Output of a DFT surrogate (not calculations).

We ran ML-HSE06 hybrid DFT on SrRb3Fr3Br8 (R-3m) and found that its predicted direct band gap is 5.23 eV.

When Be10O7N2 (P3m1) is calculated with ML-HSE06 hybrid DFT, the predicted direct band gap is 6.89 eV.

When SrYNbO5 (P3) is calculated with ML-r2SCAN meta-GGA, the predicted direct band gap is 3.82 eV.

We ran ML-HSE06 hybrid DFT on SbAlO3 (P-1) and found that its predicted direct band gap is 4.04 eV.